Calculated results with some random noise added

With approximate HSE06, we obtain for a carbon substitutional on oxygen paired with the copper interstitial in corundum (Al$_{2}$O$_{3}$) (remark: C_O–Cu_i(+8) may not be converged; C_O(+6) may not be converged; a level of C_O–Cu_i may be missing) a binding energy (positive if they attract) (C_O(+6) + Cu_i(+2) → C_O–Cu_i(+8)) of -2.91 eV.